1. Sc4InSe6 (#63): ML-r2SCAN meta-GGA resistivity times mean free path 48.8 ×10⁻¹⁶ Ω m²
2. Y2NiGa3 (#25): ML-r2SCAN meta-GGA resistivity times mean free path 14.7 ×10⁻¹⁶ Ω m²
3. CoIr6Pt5 (#71): ML-r2SCAN meta-GGA resistivity times mean free path 9.0 ×10⁻¹⁶ Ω m²
4. Zn3PtSn (C2/m): ML-r2SCAN meta-GGA resistivity times mean free path 14.2 ×10⁻¹⁶ Ω m²
5. LuAg3BRuC3 (R-3m): ML-r2SCAN meta-GGA resistivity times mean free path 21.1 ×10⁻¹⁶ Ω m²
6. SrCa3Ta8Pd27Pt9 (#166): ML-r2SCAN meta-GGA resistivity times mean free path 32.6 ×10⁻¹⁶ Ω m²
7. Bi4Te2Se (R-3m): ML-r²SCAN+rVV10 resistivity times mean free path 382 ×10⁻¹⁶ Ω m²
8. MgNbMn6 (#123): ML-r2SCAN meta-GGA resistivity times mean free path 20.4 ×10⁻¹⁶ Ω m²
9. SrZr2Sn6 (#191): ML-r2SCAN meta-GGA resistivity times mean free path 20.8 ×10⁻¹⁶ Ω m²
10. Ca2Ag2Ga (Immm): ML-r2SCAN meta-GGA resistivity times mean free path 18.0 ×10⁻¹⁶ Ω m²
11. InSn2Te (#166): ML-r²SCAN+rVV10 resistivity times mean free path 11.4 ×10⁻¹⁶ Ω m²
12. LiIrAs (#62): ML-r2SCAN meta-GGA resistivity times mean free path 18.5 ×10⁻¹⁶ Ω m²
13. Zn2PdRuGa4 (#38): ML-r2SCAN meta-GGA resistivity times mean free path 16.1 ×10⁻¹⁶ Ω m²
14. ordered Zr4Al1.8In1.2 (#139): ML-r2SCAN meta-GGA resistivity times mean free path 33.9 ×10⁻¹⁶ Ω m²
15. ZrPd5Pt6 (#71): ML-r2SCAN meta-GGA resistivity times mean free path 10.1 ×10⁻¹⁶ Ω m²
16. NaAu3Sn3 (#155): ML-r2SCAN meta-GGA resistivity times mean free path 24.1 ×10⁻¹⁶ Ω m²
17. Zr3ZnO (#63): ML-r2SCAN meta-GGA resistivity times mean free path 15.8 ×10⁻¹⁶ Ω m²
18. In2NiPt3Al4 (#115): ML-r2SCAN meta-GGA resistivity times mean free path 11.8 ×10⁻¹⁶ Ω m²
19. Mn13Tl2Fe3Au6 (I4/mmm): ML-r2SCAN meta-GGA resistivity times mean free path 23.2 ×10⁻¹⁶ Ω m²
20. Sc4InGa2Fe6Co (Amm2): ML-r2SCAN meta-GGA resistivity times mean free path 26.5 ×10⁻¹⁶ Ω m²
21. La4RuIr (#14): ML-r2SCAN meta-GGA resistivity times mean free path 29.9 ×10⁻¹⁶ Ω m²
22. Y6Ga2N (#225): ML-r2SCAN meta-GGA resistivity times mean free path 23.4 ×10⁻¹⁶ Ω m²
23. Ca4Mg (#87): ML-r2SCAN meta-GGA resistivity times mean free path 15.1 ×10⁻¹⁶ Ω m²
24. CaLaBi6As2Rh12 (#187): ML-r2SCAN meta-GGA resistivity times mean free path 22.5 ×10⁻¹⁶ Ω m²